{"compound": "VMg4Si7O20", "space_group": "Pna2_1, no. 33", "system": "v_Si center", "method": "an ML model of the study of a defect (r²SCAN, against HSE06's band edges)", "remark": "further charges may be stable", "E_f(defect) at EF = (EV + EC)/2 for the most favorable chemical potentials [eV]": 4.87}